* NdSe(100)/CoSi2(111) junction: ML-r2SCAN+rVV10 (remark: this method failed a lab check) interface separation energy 1.98 J m-2
* ZnSnP2(110)/BeAl2O4(100) junction: ML-r2SCAN+rVV10 (remark: this method failed a lab check) interface separation energy 1.26 J m-2
* Sb2Se3(100)/CuCl(110) junction: ML-r2SCAN+rVV10 (remark: this method failed a lab check) interface separation energy 0.30 J m-2
* CaMg2As2(0001)/AgAlSe2(110) junction: ML-r2SCAN+rVV10 (remark: this method failed a lab check) interface separation energy 0.79 J m-2
* Ag(100)/CaH2(001) junction: ML-r2SCAN+rVV10 (remark: this method failed a lab check) interface separation energy 0.98 J m-2
* BaCu2S2(101)/B(10-11) junction: ML-r2SCAN+rVV10 (remark: this method failed a lab check) interface separation energy 2.17 J m-2
* P6/mmm AlB2(0001) on P63/mcm Sc5Si3(0001): ML-r2SCAN+rVV10 (remark: this method failed a lab check) interface separation energy 3.71 J m-2
* TiSi2(001) (Fddd)/YNiBi(110) junction: ML-r2SCAN+rVV10 (remark: this method failed a lab check) interface separation energy 2.34 J m-2
* P-3m1 TiSe2(0001) on Fm-3m Cs2GeF6(111): ML-r2SCAN+rVV10 (remark: this method failed a lab check) interface separation energy 0.19 J m-2
* PrAlO3(0001)/Ga4GeO8(001) junction: ML-r2SCAN+rVV10 (remark: this method failed a lab check) interface separation energy 1.90 J m-2
* Pbcn Mo2C(010) on P6/mmm YbSi2(11-20), fit 3: ML-r2SCAN+rVV10 (remark: this method failed a lab check) interface separation energy 3.34 J m-2
* TiN(100)/CuScO2(11-20) junction, lattice match 2: ML-r2SCAN+rVV10 (remark: this method failed a lab check) interface separation energy 1.26 J m-2
* cubic LaAlO3(110)/Cu2HgSiTe4(001) junction: ML-r2SCAN+rVV10 (remark: this method failed a lab check) interface separation energy 0.56 J m-2
* Ba3In2O6(001)/SrSnO3(010) junction: ML-r2SCAN+rVV10 (remark: this method failed a lab check) interface separation energy 2.87 J m-2
* Fe2B(101)/NbO(100) junction: ML-r2SCAN+rVV10 (remark: this method failed a lab check) interface separation energy 4.28 J m-2
* P3121 Te(10-10) on I-42d CuInS2(101): ML-r2SCAN+rVV10 (remark: this method failed a lab check) interface separation energy 0.38 J m-2
* MoN(10-10)/SrZrN2(10-14) junction: ML-r2SCAN+rVV10 (remark: this method failed a lab check) interface separation energy 1.98 J m-2
* CaMg2Bi2(10-11)/BaTe3(100) junction: ML-r2SCAN+rVV10 (remark: this method failed a lab check) interface separation energy 0.52 J m-2
* ZrW2(111)/MgGeN2(120) junction: ML-r2SCAN+rVV10 (remark: this method failed a lab check) interface separation energy 4.04 J m-2
* KSnAs(10-10)/ThRh3(111) junction: ML-r2SCAN+rVV10 (remark: this method failed a lab check) interface separation energy 1.77 J m-2
* Ta(110)/rhombohedral BaTiO3(11-20) junction, lattice match 2: ML-r2SCAN+rVV10 (remark: this method failed a lab check) interface separation energy 2.29 J m-2
* Hf2S(10-12)/MgGeP2(001) junction: ML-r2SCAN+rVV10 (remark: this method failed a lab check) interface separation energy 3.23 J m-2
* Mo2N(001)/Cu(110) junction, lattice match 4: ML-r2SCAN+rVV10 (remark: this method failed a lab check) interface separation energy 2.92 J m-2
* R3m BaTiO3(11-20) on R-3m TlErS2(0001): ML-r2SCAN+rVV10 (remark: this method failed a lab check) interface separation energy 0.38 J m-2
* F-43m InAs(110) on I4/mmm Ca4As2O(001): ML-r2SCAN+rVV10 (remark: this method failed a lab check) interface separation energy 0.63 J m-2
* Cs(110)/Ag2GeS3(100) junction: ML-r2SCAN+rVV10 (remark: this method failed a lab check) interface separation energy 0.94 J m-2
* Fm-3m CaS(100) on R-3m BaGeF6(11-20): ML-r2SCAN+rVV10 (remark: this method failed a lab check) interface separation energy 0.42 J m-2
* PtF4(100)/Si(110) junction: ML-r2SCAN+rVV10 (remark: this method failed a lab check) interface separation energy 4.28 J m-2
* Ta2B(001)/TeO2(100) junction: ML-r2SCAN+rVV10 (remark: this method failed a lab check) interface separation energy 4.93 J m-2
* Mo2B(001)/AlGaAs2(100) [zincblende (110)] junction: ML-r2SCAN+rVV10 (remark: this method failed a lab check) interface separation energy 3.00 J m-2
* Al(111)/CoAl2O4(110) junction, lattice match 2: ML-r2SCAN+rVV10 (remark: this method failed a lab check) interface separation energy 1.45 J m-2
* Mg(0001)/KNbO3(010) junction: ML-r2SCAN+rVV10 (remark: this method failed a lab check) interface separation energy 1.15 J m-2